Estimated by a model fitted to DFT

compound, space group, system, method, remark, result
SiC, F-43m, "vanadium migration by the vacancy mechanism, 3C, on Si's site, paired with a vacancy of Si, charge -1", ML-estimated HSE06, -, migration barrier 4.68 eV
α-Al2O3, -, single Fe atom replacing Al next to C on the Al sublattice, estimated HSE06, shallow levels aren't counted, 0/-1 thermodynamic level (from VBM) 4.96 eV